Machine-learning estimates, not calculations

I4/mmm Mn3Ga(001) on P-62m TaN(10-11); estimated r²SCAN+rVV10; interfacial work of separation 3.26 J/m2
cubic BaS (100) with a hexagonal Cd (10-11) overlayer; estimated r²SCAN+rVV10 (remark: this method failed a lab check: work of separation); interfacial work of separation 0.64 J/m2
MoSi2-type TaNi2 (112) with a bcc Na (100) overlayer; estimated r²SCAN+rVV10; interfacial work of separation 1.29 J/m2
Fm-3m Co(110) on Cmcm Fe3Al2Si4(010); estimated r²SCAN+rVV10; interfacial work of separation 4.37 J/m2
Fm-3m NbN(100) on C2/m MnPS3(001); estimated r²SCAN+rVV10 (remark: this method failed a lab check: work of separation); interfacial work of separation 0.92 J/m2
orthorhombic Ag2GeO3 (011) with a monoclinic Nb2O5 (001) overlayer; estimated r²SCAN+rVV10; interfacial work of separation 0.93 J/m2
hexagonal TaB2 (10-11) with a TiSi2 (021) [Cmcm] overlayer; estimated r²SCAN+rVV10; interfacial work of separation 2.37 J/m2
P31c Ge3N4(10-10) on P4/nmm LaOCl(001); estimated r²SCAN+rVV10; interfacial work of separation 0.33 J/m2
zircon-type TbPO4 (110) with a cubic Ni3Ge (110) overlayer; estimated r²SCAN+rVV10 (remark: this method failed a lab check: work of separation); interfacial work of separation 1.35 J/m2
rhombohedral Bi2Te2S (0001) with a cubic NbN (100) overlayer; estimated r²SCAN+rVV10 (remark: this method failed a lab check: work of separation); interfacial work of separation 0.76 J/m2
tetragonal Sn (100) with a tetragonal TiAl3 (101) overlayer; estimated r²SCAN+rVV10; interfacial work of separation 2.06 J/m2
tetragonal NbP (001) with a trigonal TiTe2 (0001) overlayer; estimated r²SCAN+rVV10; interfacial work of separation 2.11 J/m2